Crystal; Space group; Functional; Estimated band gap [eV]
Mg13Sc2O16; I4/mmm, tetragonal; ML-G0W0 with spin-orbit coupling; 7.55
C13H13BrO3; Cc, monoclinic; ML-DFT-HSE06; 4.21
Cr3NbP8; R-3m; ML-DFT-HSE06; 0.00
calcium magnesium tungstate; I4/m, tetragonal; an ML model of an optimally tuned hybrid with spin-orbit coupling; 5.36
scandium monophosphide; Pm, monoclinic; ML-DFT-HSE06; 0.00
cadmium metaphosphate; P-31m, trigonal; ML-G0W0 with spin-orbit coupling; 6.91
schiavinatoite (NbBO4); -; ML-DFT-HSE06; 4.27
Fe(OH)F; R3m, rhombohedral; ML-DFT-HSE06; 3.32